Estimated by a model fitted to DFT

We ran ML-estimated HSE06 on the C_As-Fe_B complex in zinc-blende BAs (remark: shallow levels aren't counted) and found that its thermodynamic charge transition level (0/-2) from the valence band is 1.26 eV. We ran estimated HSE06 on the Y_Al-Cr_i pair in wurtzite AlN (remark: shallow levels aren't counted) and found that its (+3/+2) level measured from the valence band maximum is 0.52 eV. We ran ML-estimated HSE06 on N on O's site next to Te on O's site in bixbyite Y2O3 and found that its pair binding energy at total charge -2 is 0.08 eV. When the P_N substitutional defect adjacent to Hf at a site normally held by Ga in wurtzite GaN is calculated with ML-HSE06, the pair binding energy for a Fermi level at mid-gap is -0.22 eV. When a complex of a Zr atom occupying an Al site and a Li interstitial in α-Al2O3 is calculated with ML-predicted HSE06, the binding energy evaluated at mid-gap is -0.34 eV. When a complex of the B_Si substitutional defect and Be occupying one Ge site at nearest-neighbour separation in SiGe, ordered as zinc blende (the real alloy is random) is calculated with estimated HSE06 (remark: shallow levels aren't counted), the ε(-2/-3) − E_V is 0.38 eV. We ran surrogate HSE06 on Hf on the Ga site paired with an In vacancy in InGaZnO4 in P2/m (an ordered alloy) and found that its neutral-state association energy is 2.05 eV. We ran surrogate HSE06 on a complex of the Pd_Si substitutional defect and a single Sb atom replacing Si at nearest-neighbour separation in diamond cubic Si in Fd-3m and found that its energy released by the reaction Pd_Si(0) + Sb_Si(+1) → Pd_Si–Sb_Si(+1) is 0.23 eV.